# Machine-learning estimates for possibly hypothetical materials (not calculations)

Within ML-r²SCAN, Pd2As on InGaP2(001) is found to have a specific interface energy γi of 0.40 J/m2.

the LaZn/GaSb (001) interface was studied in ML-r²SCAN, where its specific interface energy γi equals -1.52 J/m2.

the TaNi3/Si (111) interface, with Se segregated at the interface was studied in ML-r²SCAN, where its specific interface energy γi equals 0.21 J/m2.

Within ML-r²SCAN, the ScRh/BeTe (110) interface is found to have a specific interface energy γi of 0.37 J/m2.

the NbS/3C-SiC (001) interface was studied in ML-r²SCAN, where its specific interface energy γi equals 1.22 J/m2.

the Ir/AlSb (001) interface was studied in ML-r²SCAN, where its specific interface energy γi equals -0.26 J/m2.

the MnSi/AlGaAs2 (110) interface was studied in ML-r²SCAN, where its specific interface energy γi equals 2.24 J/m2.

the TaSn2/Ga2AsSb (001) interface was studied in ML-r²SCAN, where its specific interface energy γi equals 0.77 J/m2.

Within ML-r²SCAN, ScIr2 on InAlAs2(001) is found to have a specific interface energy γi of 0.44 J/m2.

the Ta2Si/ZnSe (110) interface was studied in ML-r²SCAN, where its specific interface energy γi equals 1.37 J/m2.

the CoAl/InP (110) interface was studied in ML-r²SCAN, where its specific interface energy γi equals 1.34 J/m2.

the Cr3Si/6H-SiC (0001) interface was studied in ML-r²SCAN, where its specific interface energy γi equals 2.74 J/m2.

the ScZn/CdZnTe2 (110) interface was studied in ML-r²SCAN, where its specific interface energy γi equals -0.08 J/m2.

Within ML-r²SCAN, Fe3Ga on Ga2AsSb(110) is found to have a specific interface energy γi of 2.00 J/m2.

Within ML-r²SCAN, the ScSi/F-terminated diamond (110) interface is found to have a specific interface energy γi of -4.55 J/m2.

the Ta2B/AlP (001) interface was studied in ML-r²SCAN, where its specific interface energy γi equals 1.36 J/m2.